Machine-learning estimates for possibly hypothetical materials (not calculations)

Calculations on amorphous Hf89Na6Ti5 oxynitride with 5% N with ML-r2SCAN with HSE06's shift (remark: a learned potential made the glass; this method failed a lab check) yield an estimated optical gap E_opt from Tauc extrapolation of 4.18 eV.